These calculated values have been blurred a little, so none is exact

Within approximate hybrid DFT (HSE06), an Oᵢ-C_Si pair in 4H-carborundum (remark: C_Si–O_i can rearrange into a lower defect) is found to have a binding energy (positive if they attract) (between neutral defects) of 0.57 eV.